Surrogate-model predictions

Calculations on P42/mnm TiO2(110) on F-43m BP(110) with estimated r2SCAN+rVV10 yield a W<sub>sep</sub> of 0.88 J/m^2. Calculations on ZrTe<sub>2</sub> (0001) on a BeS (111)B substrate with estimated r2SCAN+rVV10 (remark: this method failed a lab check: work of separation) yield a W<sub>sep</sub> of 0.41 J/m^2. Calculations on In (101) in contact with Ta<sub>3</sub>N<sub>5</sub> (110) (pseudobrookite type) with estimated r2SCAN+rVV10 (remark: this method failed its lab check) yield a W<sub>sep</sub> of 0.9 J/m^2. Calculations on TiIr<sub>3</sub> (110) on an AlGaN<sub>2</sub> (100) [wurtzite (11-20)] substrate with estimated r2SCAN+rVV10 (remark: this method failed a lab check: work of separation) yield a W<sub>sep</sub> of 2.57 J/m^2. With estimated r2SCAN+rVV10, we obtain for NdHg (100) on an Au (111) substrate a W<sub>sep</sub> of 2.88 J/m^2. With estimated r2SCAN+rVV10, we obtain for Ba<sub>2</sub>NF (01-12) on a ScVO<sub>4</sub> (100) substrate a W<sub>sep</sub> of 0.6 J/m^2. Calculations on P42/mnm MoO2(100) on R3m NiS(02-21) with estimated r2SCAN+rVV10 yield a W<sub>sep</sub> of 0.74 J/m^2. With estimated r2SCAN+rVV10, we obtain for tetragonal YSi<sub>2</sub> (001) on a bcc W (111) substrate a W<sub>sep</sub> of 4.47 J/m^2. With estimated r2SCAN+rVV10, we obtain for TiSe<sub>2</sub> (0001) on a CdTe (111)B substrate (remark: this method failed a lab check: work of separation) a W<sub>sep</sub> of 0.35 J/m^2. With estimated r2SCAN+rVV10, we obtain for ZnTe (100) on a c-BN (110) substrate a W<sub>sep</sub> of 0.35 J/m^2. Calculations on Ba<sub>2</sub>ZnBi<sub>2</sub> (110) on an Ag<sub>2</sub>BaSnS<sub>4</sub> (010) substrate with estimated r2SCAN+rVV10 yield a W<sub>sep</sub> of 0.6 J/m^2. Calculations on a tetragonal Cu₂HgGeS₄(110)/tetragonal Cu₂ZnGeS₄(110) junction with estimated r2SCAN+rVV10 yield a W<sub>sep</sub> of 1.65 J/m^2. Calculations on F-43m NiMnSb(111) on P63/mmc PtSn(10-10) with estimated r2SCAN+rVV10 yield a W<sub>sep</sub> of 2.5 J/m^2. Calculations on TaSi<sub>2</sub> (10-11) on a Fe<sub>3</sub>C (010) substrate with estimated r2SCAN+rVV10 yield a W<sub>sep</sub> of 4.44 J/m^2. Calculations on F-43m TmNiSb(110) on P42/mnm MgF2(110) with estimated r2SCAN+rVV10 yield a W<sub>sep</sub> of 1.14 J/m^2. With estimated r2SCAN+rVV10, we obtain for Pm-3m LaB6(111) on C2/m Ga4GeO8(20-1) (remark: this method failed a lab check: work of separation) a W<sub>sep</sub> of 0.82 J/m^2.